At the ML-r²SCAN level, AlNi₄Si₃ (P6̄m2, #187) shows a phonon-limited resistivity at 300 K of 9 μΩ cm.

At the ML-r2SCAN with HSE06 band edges level, a F-on-S substitution (F_S) in SbIn₂S₄ (P4/nnc, #126) (remark: further charges may be stable) shows a transition level above valence band (+1/0) of 1.8 eV.